Crystal	Space group	Case	Method	Result
Cu<sub>2</sub>Pd<sub>7</sub>Se<sub>8</sub>S<sub>6</sub>	Pm, no. 6	-	ML-DFT-r2SCAN	absorptive part of the interband relative permittivity at 1 eV 21.4
Ba<sub>2</sub>MgH<sub>6</sub>	P-3m1, no. 164	-	ML-r2SCAN shifted to the HSE06 gap	refractive index n (λ = 589 nm) 2.11
RhGeAs	P21/c	-	ML-r2SCAN+rVV10	minimum plasma frequency 1.92 eV
Hf<sub>4</sub>Ni<sub>3</sub>Rh	R-3m, no. 166	-	ML-DFT-r2SCAN	spin polarization P at the Fermi energy -2 %
BaF$_{7}$Ta	P2$_{1}$/m	at 300 K	ML-DFT-r2SCAN	coherences' conductivity κ<sub>C</sub> as a percentage of total lattice thermal conductivity 41.9
Ni<sub>3</sub>Fe<sub>3</sub>O<sub>8</sub>	Imma, no. 74	-	ML-r2SCAN+U	phonon free energy F<sub>ph</sub>(50 K) 67.6 meV atom⁻¹
Cs<sub>2</sub>CdGeO<sub>4</sub>	Pc, no. 7	-	ML-DD-r2SCANH with spin-orbit coupling	excess of the smallest direct bandgap over the fundamental bandgap at the DD-r2SCANH level 0.029 eV
Ta<sub>2</sub>InCuOs<sub>2</sub>O<sub>11</sub>	C2/c, no. 15	-	ML-DFT-r2SCAN	constant-volume specific heat capacity at 298 K 0.296 J g⁻¹ K⁻¹
Ti4MoCo	P-3m1	-	ML-DFT-r2SCAN	absorptive part of the interband relative permittivity at 1.25 eV 37.8
Mg<sub>3</sub>Sc<sub>8</sub>Ga<sub>27</sub>Pd<sub>4</sub>Ru	Imm2, no. 44	-	ML-DFT-r2SCAN	absorptive part of the interband relative permittivity at 0.75 eV 48.6
Ag<sub>2</sub>HgSiS<sub>4</sub>	I-42m, no. 121	-	ML-GW (G0W0@r2SCAN)	predicted E<sub>g</sub>^dir 1.65 eV
Al<sub>4</sub>ZnSi<sub>5</sub>Ni<sub>4</sub>	Cccm, no. 66	-	ML-DFT-r2SCAN	volume-normalised absorption cross-section of a small spherical particle in water over 400–700 nm 11.7 μm²/μm³